Q: What does ML-r2SCAN+rVV10 with HSE06 band edges give for Rb2PtS2(011) [Immm] with an Yb3Si5(10-10) [P-62m] overlayer (remark: this method failed a lab check)?
A: The Schottky barrier height for electrons is 0.76 eV.

Task: estimate the ML-r2SCAN+rVV10 with HSE06 band edges result for CaSe(100) [Fm-3m] with a Co(100) [Fm-3m] overlayer, coincidence cell 2 (remark: this method failed a lab check).
Answer: Schottky barrier height for electrons 0.70 eV

Q: What does ML-r2SCAN+rVV10 with HSE06 band edges give for PbZrO3(001) [Pbam] with a Nb3B4(101) [Immm] overlayer (remark: this method failed a lab check)?
A: The Schottky barrier height for electrons is 0.68 eV.

Q: What does ML-r2SCAN+rVV10 with HSE06 band edges give for Im-3m Na(110) on P42/mnm GeO2(100) (remark: this method failed a lab check)?
A: The Schottky barrier height for electrons is -0.20 eV.

Q: What does ML-r2SCAN+rVV10 with HSE06 band edges give for Li2Te(111) [Fm-3m] with an Au(111) [Fm-3m] overlayer, coincidence cell 2 (remark: this method failed a lab check)?
A: The Schottky barrier height for electrons is 1.71 eV.

Q: What does ML-r2SCAN+rVV10 with HSE06 band edges give for HfO2(110) [Fm-3m] with a Co(100) [Fm-3m] overlayer (remark: this method failed a lab check)?
A: The Schottky barrier height for electrons is 1.99 eV.

Q: What does ML-r2SCAN+rVV10 with HSE06 band edges give for HgCdTe2(001) [P-4m2] [zincblende (100)] with an YZn(110) [Pm-3m] overlayer (remark: this method failed a lab check)?
A: The Schottky barrier height for electrons is -0.32 eV.

Task: estimate the ML-r2SCAN+rVV10 with HSE06 band edges result for CaPtF6(11-20) [R-3] with a PrMg(100) [Pm-3m] overlayer, coincidence cell 2 (remark: this method failed a lab check; 4f levels left out).
Answer: Schottky barrier height for electrons 1.04 eV

Q: What does ML-r2SCAN+rVV10 with HSE06 band edges give for SrAl4O7(001) [C2/c] with a Fe3Si(100) [Fm-3m] overlayer (remark: this method failed a lab check)?
A: The Schottky barrier height for electrons is 1.82 eV.

Task: estimate the ML-r2SCAN+rVV10 with HSE06 band edges result for La2O2S(0001) [P-3m1] with a V(100) [Im-3m] overlayer (remark: this method failed a lab check).
Answer: Schottky barrier height for electrons 0.69 eV

Task: estimate the ML-r2SCAN+rVV10 with HSE06 band edges result for NaInSe2(01-12) [R-3m] with a Mo5Si3(100) [I4/mcm] overlayer, coincidence cell 3 (remark: this method failed a lab check).
Answer: Schottky barrier height for electrons 0.13 eV

Q: What does ML-r2SCAN+rVV10 with HSE06 band edges give for Ccce AuSn4(010) on Fd-3m Si(111) (remark: this method failed a lab check)?
A: The Schottky barrier height for electrons is 0.67 eV.

Task: estimate the ML-r2SCAN+rVV10 with HSE06 band edges result for Ca4P2O(001) [I4/mmm] with a Ti9Se2(010) [Pbam] overlayer (remark: this method failed a lab check).
Answer: Schottky barrier height for electrons 0.34 eV

Task: estimate the ML-r2SCAN+rVV10 with HSE06 band edges result for SnF4(001) [I4/mmm] with an AuSn(10-10) [P63/mmc] overlayer (remark: this method failed a lab check).
Answer: Schottky barrier height for electrons -0.01 eV

Q: What does ML-r2SCAN+rVV10 with HSE06 band edges give for BaSnF6(10-10) [R-3] with an YNi2(111) [Fd-3m] overlayer (remark: this method failed a lab check)?
A: The Schottky barrier height for electrons is 0.59 eV.

Q: What does ML-r2SCAN+rVV10 with HSE06 band edges give for BiOF(001) [P4/nmm] with a Zr2InN(0001) [P63/mmc] overlayer (remark: this method failed a lab check)?
A: The Schottky barrier height for electrons is 1.05 eV.

Q: What does ML-r2SCAN+rVV10 with HSE06 band edges give for Sr2Ga2O5(010) [Ima2] with a NbIr3(111) [Pm-3m] overlayer (remark: this method failed a lab check)?
A: The Schottky barrier height for electrons is 0.89 eV.

Task: estimate the ML-r2SCAN+rVV10 with HSE06 band edges result for Mg2Ge(110) [Fm-3m] with a LaCu2(0001) [P6/mmm] overlayer (remark: this method failed a lab check).
Answer: Schottky barrier height for electrons 0.14 eV

Q: What does ML-r2SCAN+rVV10 with HSE06 band edges give for R-3m PtTe(0001) on Fm-3m K2PdCl6(111) (remark: this method failed a lab check)?
A: The Schottky barrier height for electrons is 0.36 eV.

Q: What does ML-r2SCAN+rVV10 with HSE06 band edges give for ZnS(110) [F-43m] with a Ni3Sn4(20-1) [C2/m] overlayer (remark: this method failed a lab check)?
A: The Schottky barrier height for electrons is 1.59 eV.

Task: estimate the ML-r2SCAN+rVV10 with HSE06 band edges result for R32 Ni3Se2(10-11) on Pm-3m ScF3(100) (remark: this method failed a lab check).
Answer: Schottky barrier height for electrons 2.14 eV

Q: What does ML-r2SCAN+rVV10 with HSE06 band edges give for CaSnO3(001) [Pnma] with a Sn(110) [I41/amd] overlayer (remark: this method failed a lab check)?
A: The Schottky barrier height for electrons is 0.65 eV.

Task: estimate the ML-r2SCAN+rVV10 with HSE06 band edges result for Fm-3m VN(100) on Fm-3m NaCl(100) (remark: this method failed a lab check).
Answer: Schottky barrier height for electrons 2.40 eV

Q: What does ML-r2SCAN+rVV10 with HSE06 band edges give for SiC2N4(100) [Pn-3m] with an In(001) [I4/mmm] overlayer, coincidence cell 2 (remark: this method failed a lab check)?
A: The Schottky barrier height for electrons is 3.19 eV.